Output of a DFT surrogate for known or invented materials (not calculations).

BaRuO5 (R-3c), O_i / ML-DFT-HSE06 (remark: further charges may be stable) / transition level above valence band (+1/0): 1.3 eV
GaSiSb(101) surface (P-42m) / ML-r2SCAN+rVV10 / work function: 4.7 eV
YSbOSe2 (P4/nmm) / ML-DFT-HSE06 / predicted band gap: 0.1 eV
VBO4 (P2_1/c), Va_O^0, in the oxygen-rich limit / ML-DFT-r2SCAN / formation energy: 3.9 eV
ScNi2 on α-Ga2O3(11-20) / ML-r2SCAN with HSE06 band edges (remark: this method failed a lab check) / electron barrier: 0.5 eV
In0.5Ga0.5As0.9375Sb0.0625/AlAs0.4375Sb0.5625, (001) orientation, at the in-plane lattice constant of InP / ML-HSE06 + SOC (remark: this method failed a lab check) / electron barrier from the first layer into the second: 0.9 eV
Fm-3m KBr (100)/Pmc2_1 AlGaN2 (010) [wurtzite (10-10)] stack, lattice match 4 / ML-r2SCAN+rVV10 (remark: this method failed a lab check) / work of separation: 0.5 J/m²
ScTc4As2 (P42/mnm), Sc migration by the vacancy mechanism, path: the easiest / ML-r2SCAN on a learned potential's paths / migration barrier: 2.3 eV
Mo (Im-3m), dilute Y solute / ML-DFT-r2SCAN / heat of solution from its element: 1.7 eV
Lu3BO6 (Cmc21), O vacancy / ML-DFT-HSE06 (remark: further charges may be stable) / transition level above valence band (0/-1): 5.6 eV
In0.4375Ga0.5625P/Hg0.625Zn0.1875Mg0.1875S, (001) orientation, at the in-plane lattice constant of GaAs / ML-HSE06 + SOC (remark: this method failed a lab check) / electron barrier from the first layer into the second: -1.1 eV
CeReB4 (Pbcm) / ML-DFT-r2SCAN / shear modulus: 199 GPa